Estimates from a network trained on simulations:

compound & symmetry & theory & E$_{coh}$ [eV atom⁻¹] \\
\hline
rhombohedral lanthanum aluminum titanium oxide LaAlTi$_{3}$O$_{9}$ & R$\bar{3}$ & ML-r²SCAN & 6.8 \\
LiBaN & Pnma & ML-r2SCAN+rVV10 & 3.5 \\
LaNaH₂Br₈ & P1̄ & ML-r2SCAN+rVV10 & 2.9 \\
orthorhombic yttrium titanium selenide YTi$_{3}$Se$_{6}$ & P222 & ML-r2SCAN+rVV10 & 5.1 \\
tetragonal Sc-Hf-Ga compound Sc$_{2}$HfGa & P4/mmm & ML-r²SCAN & 4.6 \\
tetragonal Sb$_{2}$MnZn & P4mm & ML-r²SCAN & 2.5 \\
rhombohedral Cu$_{3}$Co$_{4}$Zr$_{4}$Mg$_{3}$Sb$_{7}$ & R3 & ML-r²SCAN & 4.1 \\
TiNi9Si4 & I4/mcm & ML-r²SCAN & 5.2 \\
hexagonal yttrium niobium sulfide YNb$_{3}$S$_{6}$ & P6$_{3}$22 & ML-r²SCAN & 5.7 \\
orthorhombic Zr$_{12}$CsGe$_{12}$Sb$_{8}$Cl$_{4}$ & Fmmm & ML-r2SCAN+rVV10 & 5.0 \\
trigonal nickel zirconium telluride NiZr$_{2}$Te$_{4}$ & P$\bar{3}$m1 & ML-r2SCAN+rVV10 & 4.7 \\
CsReO4 & P21/c & ML-r²SCAN & 5.3 \\